Output of a DFT surrogate

formula	functional	φBn [eV]
MgO(001)/RuAl(110) interface	ML-r2SCAN+rVV10 with HSE06 band edges	3.46
B₂O₃(011̄1)/Pt(111) interface	ML-r2SCAN+rVV10 with HSE06 band edges	4.28
KCl(001)/Ir(001) interface	ML-r2SCAN+rVV10 with HSE06 band edges	3.19
Ta₂O₅(110)/Mo(110) interface	ML-r2SCAN+rVV10 with HSE06 band edges	0.97
BaO-ended BaTiO₃(001)/Ni(001) interface	ML-r2SCAN+rVV10 with HSE06 band edges	1.21
LaScO₃(010)/TiN(001) interface	ML-r2SCAN+rVV10 with HSE06 band edges	2.09
V(110) on CaMoO4(112) (scheelite structure)	ML-r2SCAN+rVV10 with HSE06 band edges	0.60
LaGaO₃(100)/Sc(0001) interface	ML-r2SCAN+rVV10 with HSE06 band edges	1.21